Note: every value here is a machine-learned estimate of the named method's result; none was calculated or measured. Some random noise has been added.

The entry for substitutional Bi at the junction of amorphous Ti0.8Si0.2O2 and SiGe(001) (remark: an idealized interface; a learned potential made the glass) records the estimated r2SCAN minimum segregation energy (interface minus semiconductor interior, at the most favourable site) as -0.18 eV.
The short answer is that the estimated r2SCAN solute segregation energy (energy with the dopant at its preferred interface site less that with it in the semiconductor) for the S_i defect located at the SiGe(001)/VGe2 boundary (remark: an idealized interface) is -3.8 eV.
Going by estimated r2SCAN, the best-site segregation energy for the HfIr3 (relaxed from COD 1522740)/Si(001) interface with the Sb-on-Si substitution (remark: an idealized interface) should be -1.0 eV.
With exchange and correlation described by estimated r2SCAN, the segregation energy for the Sb (arsenic type)/Ge(110) heterointerface hosting one Se atom in place of a host Ge atom (remark: an idealized interface) is -1.5 eV.
Density functional theory with estimated r2SCAN puts the segregation energy (dopant energy at the best interface site minus that inside the semiconductor) for Zn occupying one Si site at the ZrGa (relaxed from COD 1522708)/Si(110) interface (remark: an idealized interface) at about -2.44 eV.
Our estimated r2SCAN estimate of the dopant segregation energy (best interface site relative to the semiconductor interior, negative if the interface is preferred) for substitutional Ge in the interfacial region of ZrGe2/Si(001) (remark: an idealized interface) is about -0.1 eV.
Applied to interstitial Nb placed at the TaSi2-on-Ge(111) interface (remark: an idealized interface), estimated r2SCAN gives the solute segregation energy (energy with the dopant at its preferred interface site less that with it in the semiconductor) as about -3.1 eV.
This section concerns Mg on a host lattice site at the junction of Ti2Pd and Si(110) (remark: an idealized interface), whose dopant segregation energy (positive if the dopant prefers the semiconductor interior to every interface site) in estimated r2SCAN is -3.06 eV.
Going by estimated r2SCAN, the solute segregation energy (energy with the dopant at its preferred interface site less that with it in the semiconductor) for an extra Mn atom between lattice sites sitting between the Pd2Ga (relaxed from COD 8102983) film and the Si(110) surface (remark: an idealized interface) should be -1.58 eV.
For the solute segregation energy (energy with the dopant at its preferred interface site less that with it in the semiconductor) of As on a host lattice site in the interfacial region of VGe2 (CrSi2 type)/SiGe(110) (remark: an idealized interface), estimated r2SCAN yields -1.32 eV.
In estimated r2SCAN, the interface segregation energy associated with the Mo interstitial where Yb3Ge5 meets Ge(001) (remark: an idealized interface) is -2.5 eV.
Turning to the Bi-on-Si substitution sitting between the RhSi film and the Si(110) surface (remark: an idealized interface), the estimated r2SCAN best-site segregation energy (interface minus semiconductor interior) amounts to -1.1 eV.
We consider Al occupying one Ge site at the Hf2Au/Ge(110) interface (remark: an idealized interface), for which the estimated r2SCAN interface segregation energy (lowest-energy interface site minus semiconductor bulk site) is -1.0 eV.
The interfacial dopant segregation energy that estimated r2SCAN assigns to an interface between Er3Si5 (AlB2 type with ordered vacancies) and Ge(001) containing one Nb atom in an interstitial position (remark: an idealized interface) is about -2.2 eV.
When an interface between Ca5Ge3 and Si(001) containing one Na atom in an interstitial position (remark: an idealized interface) is treated with estimated r2SCAN, the segregation energy per dopant atom is -1.4 eV.
Estimated r2SCAN interfacial dopant segregation energy for interstitial F at the boundary between SiGe(001) and a film of Tm (hcp) (remark: an idealized interface): -2.7 eV.
The segregation energy per dopant atom that estimated r2SCAN assigns to the Nb interstitial at the interface of amorphous HfTiO4 on Si(001) (remark: an idealized interface; a learned potential made the glass) is 0.0 eV.
Result for a substitutional Sb atom at the buried interface of V2B3-covered Si(001) (remark: an idealized interface), estimated r2SCAN level, dopant segregation energy (positive if the dopant prefers the semiconductor interior to every interface site): -1.25 eV.
